Tl/InAlAs2(110) stack / ML-r2SCAN / areal energy density of the interface 0.58 J/m^2
monolayer ZrNCl on RhTe2 / ML-r²SCAN+rVV10 / unrelaxed W_sep 0.22 J/m^2
amorphous B0.9Ge0.06Pb0.04Ox / ML-r2SCAN (remark: a learned potential made the glass) / ε(0) 4.18
NaBr(100)/TiCoSb(110) interface / ML-r²SCAN+rVV10 with HSE06 band edges / valence band offset ΔEv (positive if lower in TiCoSb) -3.81 eV
tetragonal TiHf2C3 (P4mm) / ML-r2SCAN / estimated band gap 0.00 eV
hexagonal CaLaN4 (P-62m) / ML-r2SCAN (remark: without LO-TO splitting) / highest Γ-point phonon frequency 1644 cm^-1
tetragonal Pt4Pd5V (P4/mmm) / ML-r2SCAN / Drude plasma energy ħΩ_p 5.08 eV
MnSnMoO6 (P42nm), neutral Sn vacancy, Sn-rich / ML-r²SCAN+U / E_form 5.30 eV
hexagonal MgKAsO4 (P6_3), 300 K / ML-r2SCAN / κL (isotopically pure) 1.00 W/(m K)
triclinic BiAu2Na4Te (P1) / ML-r²SCAN+rVV10 / estimated band gap 0.46 eV
rhombohedral CdSr2SeO6 (R-3) / ML-HSE06 / estimated band gap 2.74 eV
hexagonal Cu2NiCa (P6/mmm) / ML-r²SCAN+rVV10 / formation enthalpy -0.09 eV atom⁻¹
orthorhombic CdHgZr (Pnma), (121) surface plane / ML-r2SCAN / work function φ 4.14 eV
rhombohedral Y3AsS3 (R3c), (01-15) surface plane / ML-r²SCAN+rVV10 / specific surface energy 1.05 J/m^2
monoclinic NbS3 (niobium trisulphide) (P2_1/c), chlorine substitutional on sulfur, at the defect's most favorable μ limit / ML-r²SCAN+rVV10 with HSE06 band edges (remark: further charges may be stable) / formation energy ΔEf with the Fermi level at the center of the bandgap 1.10 eV
monoclinic PtRhSr4 (C2/c) / ML-r2SCAN / formation enthalpy -0.44 eV atom⁻¹
YRh2Ba2 (I4/mmm) / ML-r2SCAN / resistivity ρ at 300 K 29.7 micro-ohm cm
cubic Ag (elemental silver) (Fm-3m), Ba in dilute solid solution / ML-r2SCAN / impurity solution energy relative to its pure element 1.05 eV
monoclinic Y2MgSrO5 (P2_1) / ML-r2SCAN / formation enthalpy -3.42 eV atom⁻¹
amorphous S0.51Te0.25Ge0.24 / ML-r²SCAN+rVV10 (remark: a learned potential made the glass) / formation energy -0.16 eV atom⁻¹
Na8Ti12B32F (R-3m) / ML-r2SCAN / bulk modulus B 95 GPa
monoclinic Hf2Rb3CsI8ClF3 (Pm) / ML-r²SCAN+rVV10 / hole effective mass mp* 1.27 m0
antifluorite diberyllium carbide, hydrogen at an interstitial site / an ML model of the study of a defect (r²SCAN, against HSE06's band edges) (remark: further charges may be stable) / E_form (mid-gap Fermi level, growth conditions favoring the defect) 3.20 eV
Cr (Im-3m), dilute Al solute / ML-r2SCAN / impurity solution energy relative to its pure element -0.40 eV
triclinic Au2Si3Bi (P-1), (01-1) surface plane / ML-r2SCAN / work function φ 4.48 eV
amorphous Si0.37La0.35Al0.28O1.69 / an ML model of a learned potential / dens. 4.05 g/cm3
AlSi3/a-ZrO2 / ML-r2SCAN (remark: a learned potential made the glass; this method failed a lab check) / eWF 3.67 eV
orthorhombic Cu8V2ZrSi2 (Pca2_1), (100) surface plane / ML-r2SCAN / work function φ 4.47 eV
triclinic MoTcVPrO9 (P-1) / ML-HSE06 / electronic part of the relative permittivity (εel) 4.41
tetragonal YNbO4 (yttrium orthoniobate) (I4_1/a), hydrogen at an interstitial site / ML-DD-RSH-CAM (remark: further charges may be stable) / (+1/0) level relative to the valence band maximum 4.74 eV
CdZnAsP (P212121), (001) surface / ML-RPBE / DFT-RPBE adsorption energy E_ads of Cl -0.47 eV
single-layer GaTe in contact with NiSi2(110) / ML-r²SCAN+rVV10 with HSE06 band edges (remark: this method failed a lab check) / Ec − EF at the interface 0.86 eV